Approximate values: calculated results with some random noise added.

For Ca migration by the vacancy mechanism in MgO (Fm-3m, rock-salt, on Mg's site, paired with a vacancy of Mg, charge -2), the approximate DFT (r2SCAN) top of the highest hop in which the guest moves is 2.0 eV.
[approximate r2SCAN+rVV10 with HSE06 band edges] The hole barrier from the lower sheet into the upper for a LaOCl/InOBr heterobilayer (remark: this method failed a lab check: barrier for holes) is 0.1 eV.
The approximate hybrid DFT (HSE06) number for the metastable transition level below conduction band (-1/-2) of the Sr_Hf–Mg_Hf center in o-HfO2 (Pca2_1, no. 29) (remark: the host may rearrange around Mg_Hf–Sr_Hf(-2)) is 5.0 eV.
Property: free energy of segregation to grain boundaries; system: Br in Ni at 500 K; approximate DFT (r2SCAN) value: about -1.1 eV.
